Provenance: each value below was estimated by a machine-learned model emulating the named method, and none was calculated or measured. Some random noise has been added.

In the case of a layer of NiAl(110) on a substrate of fluorite-type CoSi2(111) with S at an areal density of 10.2 nm^-2 sandwiched between them (remark: this method has passed no lab check, and failed one on pairs that react), the work of adhesion (energy per area to part the interface into relaxed surfaces, leaving the impurity where the energy is lower) from estimated r2SCAN+rVV10 is 1.39 J/m2.
Within estimated HSE06, the pair binding energy (neutral charge states, negative if unbound) for a complex of the Pd-on-Ga substitution and the Si_As substitutional defect at nearest-neighbour separation in GaAs (F-43m) comes to 0.15 eV.
Applied to an overlayer of Pd(001) on O-ended delafossite-type PtCoO2(0001) with 7.3 C atoms per square nanometre at the buried interface (remark: this method has passed no lab check, and failed one on pairs that react), estimated r2SCAN+rVV10 gives the relaxed separation energy per unit area as about 1.5 J/m².
For the interfacial work of separation (both surfaces relaxed, impurity retained by the one that binds it more strongly) for the AgMg(110)-on-GaN(10-10) (wurtzite structure) interface carrying S at 1.08 monolayer coverage (remark: this method failed its lab check), the estimated r2SCAN+rVV10 value is about 0.5 J/m².
The estimated HSE06 value of the neutral binding energy (referenced to the two isolated neutral defects, positive if pairing is favoured) for the Hf-on-Ge substitution with an interstitial Zr atom as its nearest neighbour in SiGe, ordered as zinc blende (the real alloy is random) is about 1.3 eV.
Applied to Ag occupying one Ga site next to substitutional P on the N site in wurtzite GaN, estimated HSE06 gives the pair stabilization energy (energy saved by combining two neutral defects into a neutral complex) as 1.4 eV.
For the P_Si substitutional defect and a single Hf vacancy in adjacent positions in the hafnon, HfSiO4 lattice, the estimated HSE06 pair stabilization energy (energy saved by combining two neutral defects into a neutral complex) is about 5.9 eV.
Estimated r2SCAN predicts the relaxed work of separation (impurity left on the energetically preferred surface) for Nb(110) on N-ended Ta2N(-12-11) (ε-Fe2N structure) with H at 0.62 monolayer coverage trapped beneath the film (remark: not checked against measurements) to be 3.0 J/m2.
In the estimated r2SCAN+rVV10 description of SrMoO3(110) (cubic perovskite structure) covered first with 2.3 H atoms per square nanometre and then with Ag(001) (remark: this method has passed no lab check, and failed one on pairs that react), the separation energy per unit area (after relaxation, impurity kept on the side that minimizes the energy) is about 0.7 J/m2.
